# Predictions of a model fitted to DFT for real and hypothetical materials

With ML-DFT (r2SCAN), we obtain for Al<sub>3</sub>Fe<sub>2</sub>Ag<sub>13</sub>Hg (space group P-1) an estimated VBM–CBM gap of 0.00 eV.